A fitted model's guesses for real and hypothetical materials (not calculations)

With an ML model of a dielectric-dependent hybrid with spin–orbit coupling, we obtain for β-In0.5Ga1.5O3/β-Al1.25In0.5Ga0.25O3 on β-Al0.5Ga1.5O3(001) (remark: this method failed a lab check) a conduction band discontinuity ΔEc (positive if higher in β-Al1.25In0.5Ga0.25O3) of 0.78 eV.
With an ML model of a dielectric-dependent hybrid with spin–orbit coupling, we obtain for BaSnO3/La0.5Bi0.5ScO3 on SrHf0.25Ti0.75O3(001) (remark: this method failed a lab check) a conduction band discontinuity ΔEc (positive if higher in La0.5Bi0.5ScO3) of 1.81 eV.